Machine-learning estimates, not calculations

compound & theory & remark & work of separation [J/m²] \\
\hline
film of Sc (0001) on tugarinovite-structured MoO$_2$ (100) & ML-estimated r2SCAN+rVV10 & this method has passed no lab check, and failed one on pairs that react & 3.81 \\
tetragonal CoSn$_2$ (100) on orthorhombic CuSbS$_2$ (001) & ML-estimated r2SCAN+rVV10 & this method failed a lab check: work of separation & 0.59 \\
film of Ca (001) on rock salt-structured KCl (110) & ML-estimated r2SCAN+rVV10 & this method failed a lab check: a work of adhesion's change between two substrates & 0.48 \\
P63/mmc Zr(10-10) on P-31c Ti6O(10-10) & ML-estimated r2SCAN+rVV10 & - & 4.07 \\
tetragonal PaAs$_2$ (001) on zinc-blende ZnTe (110) & ML-estimated r2SCAN+rVV10 & this method failed a lab check: work of separation & 0.38 \\
cubic TiC (100) on cubic CsBr (110) & ML-estimated r2SCAN+rVV10 & this method failed a lab check: work of separation & 0.32 \\
Pm-3n W(110) on Cmcm TiSi2(010) & ML-estimated r2SCAN+rVV10 & - & 4.75 \\
film of Sb (0001) on olivine-structured BeAl$_2$O$_4$ (100) & ML-estimated r2SCAN+rVV10 & this method failed a lab check: a work of adhesion's change between two substrates & 0.56 \\
Fd-3m LaPt2(110) on Pm-3m SrTl(110) & ML-estimated r2SCAN+rVV10 & - & 2.09 \\
trigonal TiSe$_2$ (0001) on orthorhombic LaGaO$_3$ (110) & ML-estimated r2SCAN+rVV10 & this method failed a lab check: work of separation & 0.33 \\
rhombohedral LaAlO$_3$ (10-14) on orthorhombic BaPbO$_3$ (100) & ML-estimated r2SCAN+rVV10 & - & 1.75 \\
fcc Rh (111) on rutile CoF$_2$ (100) & ML-estimated r2SCAN+rVV10 & this method failed a lab check: work of separation & 0.73 \\